Surrogate-model predictions

According to ML-estimated r2SCAN+rVV10, Pm-3m ScAl3(111) on Pm-3m LuPd(110) has a W_sep of 2.41 J/m^2. At the ML-estimated r2SCAN+rVV10 level, hexagonal Nb₂AlC(0001) on a Cu3Au-type NbIr₃(110) substrate shows a W_sep of 6.29 J/m^2. According to ML-estimated r2SCAN+rVV10, cubic LaS(100) on a TiO₂(112) [I4₁/amd] substrate (remark: this method failed a lab check: work of separation) has a W_sep of 1.43 J/m^2. According to ML-estimated r2SCAN+rVV10, D0a Cu₃Al(100) on an orthorhombic Pd₂B(010) substrate has a W_sep of 2.71 J/m^2. According to ML-estimated r2SCAN+rVV10, trigonal Sm₂O₂S(0001) on a cubic BAs(111)A substrate has a W_sep of 2.07 J/m^2. At the ML-estimated r2SCAN+rVV10 level, orthorhombic CaAg(010) on a cubic Ta₃Al₂C(100) substrate shows a W_sep of 2.26 J/m^2. According to ML-estimated r2SCAN+rVV10, tetragonal NbPd₃(112) on a tetragonal Ta₅Si₃(101) substrate has a W_sep of 4.2 J/m^2. At the ML-estimated r2SCAN+rVV10 level, Ir(001) in contact with Ta-terminated TaN(0001) (ε-TaN type) (remark: this method has passed no lab check, and failed one on pairs that react) shows a W_sep of 7.17 J/m^2. At the ML-estimated r2SCAN+rVV10 level, orthorhombic TiSi(110) on a tetragonal TaAs(103) substrate shows a W_sep of 2.33 J/m^2. According to ML-estimated r2SCAN+rVV10, fcc Cu(111) on a tetragonal CuMnAs(001) substrate has a W_sep of 3.21 J/m^2. At the ML-estimated r2SCAN+rVV10 level, Fm-3m TaN(100) on Pm-3m Sc3InN(100) shows a W_sep of 4.17 J/m^2. At the ML-estimated r2SCAN+rVV10 level, CuPd(110) in contact with rutile-type RuO₂(110) (remark: this method has passed no lab check, and failed one on pairs that react) shows a W_sep of 1.79 J/m^2. According to ML-estimated r2SCAN+rVV10, cubic YSb(100) on a tetragonal FePt(001) substrate has a W_sep of 2.71 J/m^2. At the ML-estimated r2SCAN+rVV10 level, cubic CdF₂(111) on an orthorhombic PtF₄(110) substrate shows a W_sep of 0.81 J/m^2. According to ML-estimated r2SCAN+rVV10, F-43m TiCoSb(110) on Fm-3m RbH(110) has a W_sep of 1.39 J/m^2. At the ML-estimated r2SCAN+rVV10 level, Pnma CaZrO3(010) on Cmcm AgCuS(010) shows a W_sep of 0.54 J/m^2. According to ML-estimated r2SCAN+rVV10, monoclinic TaAs₂(101̄) on an orthorhombic PtGe₂(110) substrate has a W_sep of 1.15 J/m^2. At the ML-estimated r2SCAN+rVV10 level, hexagonal YGa₂(112̄0) on a tetragonal CuMnAs(100) substrate shows a W_sep of 2.1 J/m^2. According to ML-estimated r2SCAN+rVV10, hexagonal NbN(101̄1) on an orthorhombic MoP₂(010) substrate has a W_sep of 2.58 J/m^2. According to ML-estimated r2SCAN+rVV10, tetragonal TaP(001) on a B2 LiTl(110) substrate has a W_sep of 2.63 J/m^2. At the ML-estimated r2SCAN+rVV10 level, I4/m Nb4N5(001) on Fm-3m YSb(100) shows a W_sep of 1.25 J/m^2. At the ML-estimated r2SCAN+rVV10 level, cubic ScB₁₂(110) on a TiO₂(101) [I4₁/amd] substrate (remark: this method failed a lab check: work of separation) shows a W_sep of 1.75 J/m^2. At the ML-estimated r2SCAN+rVV10 level, TiSi₂(111) [Fddd] on an orthorhombic SrCaGe(100) substrate (remark: this method failed a lab check: work of separation) shows a W_sep of 1.29 J/m^2. According to ML-estimated r2SCAN+rVV10, body-centered cubic Nb(110) on a rhombohedral Ba₂NF(011̄2) substrate (remark: this method failed a lab check: work of separation) has a W_sep of 0.58 J/m^2. At the ML-estimated r2SCAN+rVV10 level, rutile-type RuO₂(110) on a WC-type ZrTe(101̄0) substrate shows a W_sep of 1.15 J/m^2. According to ML-estimated r2SCAN+rVV10, hexagonal Ho(0001) on a hexagonal MgTe(101̄0) substrate (remark: this method failed a lab check: work of separation) has a W_sep of 1.16 J/m^2. At the ML-estimated r2SCAN+rVV10 level, NaCl-type KH(100) on an orthorhombic Sr₃P₄(100) substrate shows a W_sep of 0.43 J/m^2. At the ML-estimated r2SCAN+rVV10 level, P6/mmm NbAu2(10-10) on I4/mmm Bi2O2Te(112) (remark: this method failed a lab check: work of separation) shows a W_sep of 3 J/m^2. According to ML-estimated r2SCAN+rVV10, hexagonal MnBi(101̄0) on a rhombohedral Al₂O₃(0001) substrate (remark: this method failed a lab check: work of separation) has a W_sep of 0.49 J/m^2. At the ML-estimated r2SCAN+rVV10 level, orthorhombic BaPdS₂(110) on a rhombohedral MgPSe₃(0001) substrate shows a W_sep of 0.34 J/m^2. According to ML-estimated r2SCAN+rVV10, P6/mmm YB2(10-10) on Pm-3m CsCl(110) (remark: this method failed a lab check: work of separation) has a W_sep of 0.73 J/m^2. According to ML-estimated r2SCAN+rVV10, cubic MgPd(100) on a hexagonal BeO(112̄0) substrate (remark: this method failed a lab check: work of separation) has a W_sep of 1.46 J/m^2.